A fitted model's guesses for real and hypothetical materials (not calculations):

ML-r2SCAN+rVV10 shifted to the HSE06 gap run on CaPb3S4 in Cmmm finished: RI at 589 nm (along c) = 3.78
ML-r2SCAN+rVV10 run on Ag9Sb2Te3F9 in C2/c finished: m*_h,∥c = 1.19 m_e
ML-r2SCAN run on melilite-type ZnSr2Ge2O7 finished: largest shear piezoelectric strain coefficient = 3.5 pC/N
ML-r2SCAN run on Ba8Ag2Al in C2/m finished: interband imaginary permittivity ε″ at 2 eV = 9.7
ML-r2SCAN run on ZnGeP2 (zinc germanium phosphide) in I-42d, (001) surface plane finished: predicted energy gap at the surface = 0.79 eV
ML-r2SCAN run on Rh4NbHfY2 in P4/mmm finished: elastic modulus c11 = 201 GPa
ML-r2SCAN run on Y7Ba2 in P-31m finished: RMS Fermi velocity = 1.99 ×10⁵ m/s
ML-r2SCAN run on Ca7Ti7Zn9SiNi5 in R3m finished: RMS Fermi velocity = 2.11 ×10⁵ m/s
ML-r2SCAN run on Cr7Nb3Si2B6 in Ama2 finished: reflectivity for light of wavelength 633 nm = 55.9 %
ML-r2SCAN run on CaGa2Sb2O7 in R32, at 300 K finished: ρc_v = 1.98 MJ/(m³ K)
ML-r2SCAN+U and HSE06 run on Hf2Sc3O9 in C2/c finished: α_el = 22.8 Å³ per formula unit
ML-r2SCAN run on ordered NaAl2.5In0.5 in Cmcm finished: reflectivity for light of wavelength 550 nm = 68.6 %
ML-r2SCAN run on Ba2AgAl3Sn4 in P-4m2 finished: interband imaginary permittivity ε″ at 3 eV = 16.8
ML-r2SCAN+rVV10 run on ScBi3S6 in P21/m, at 300 K finished: lattice thermal conductivity at a crystallite size of 100 nm = 0.79 W/m·K
ML-r2SCAN+rVV10 run on YB6(111)/LaPd3(111) stack, lattice match 2 finished: minimum distance across the interface d_min = 2.17 Å
ML-HSE06 with spin–orbit coupling run on ZnCdSe (12.5% Zn)/CdMgSe (62.5% Cd) heterostructure, pseudomorphic on GaAs(001) finished: predicted energy gap of Zn0.125Cd0.875Se = 1.36 eV